Values estimated by a neural network for materials that may not exist

We ran ML-DFT-r2SCAN on the Ho-Rh-In compound Ho<sub>2</sub>Rh<sub>3</sub>In (Fmm2, No. 42) and found that its shear modulus is 43.2 GPa.
We ran ML-DFT-r2SCAN on Rh<sub>2</sub>Pt<sub>8</sub>Co<sub>2</sub>Zn<sub>3</sub>Sc (Cm, No. 8) and found that its shear modulus is 81 GPa.
When HfTi2Bi3W15Au9 (R-3m) is calculated with ML-DFT-r2SCAN, the shear modulus is 46.1 GPa.
When the Mg-Pd-Cu compound Mg<sub>4</sub>Pd<sub>2</sub>Cu (R-3m, No. 166) is calculated with ML-DFT-r2SCAN, the shear modulus is 28.6 GPa.
We ran ML-DFT-r2SCAN on Bi<sub>4</sub>BaO<sub>6</sub>Cl<sub>2</sub> (I4/mmm, No. 139) and found that its shear modulus is 28.5 GPa.
We ran ML-DFT-r2SCAN on TiZr<sub>3</sub>Si<sub>2</sub>As<sub>2</sub> (P3m1, No. 156) and found that its shear modulus is 77 GPa.
We ran ML-DFT-r2SCAN on the sodium telluride NaTe<sub>2</sub> (C2/m, No. 12) and found that its shear modulus is 8.3 GPa.
When CaLaInGa (F-43m) is calculated with ML-DFT-r2SCAN, the shear modulus is 24.8 GPa.
When the Hf-In-Fe-Ni compound Hf<sub>2</sub>In<sub>2</sub>Fe<sub>7</sub>Ni (P3m1, No. 156) is calculated with ML-DFT-r2SCAN, the shear modulus is 69 GPa.
When the gold titanium fluoride AuTiF<sub>6</sub> (P-1, No. 2) is calculated with ML-r2SCAN+U+rVV10, the shear modulus is 14.6 GPa.
We ran ML-r2SCAN+U on the barium samarium cobalt oxide BaSm<sub>2</sub>CoO<sub>5</sub> (Immm, No. 71) and found that its shear modulus is 64 GPa.
When V13O7 (C2/m) is calculated with ML-r2SCAN+U+rVV10, the shear modulus is 110 GPa.